Estimated by a model fitted to DFT

rhombohedral perovskite lanthanum aluminate, Mg_Al-Mn_Al associate; surrogate DFT-HSE06; Eb (positive means attraction) for Mg_Al⁻ + Mn_Al²⁺ -> (Mg_Al–Mn_Al)⁺ 0.46 eV
rock-salt magnesium oxide, Hᵢ-Liᵢ associate; ML-predicted DFT-HSE06; Eb (positive means attraction) for Fermi level in the middle of the gap -0.22 eV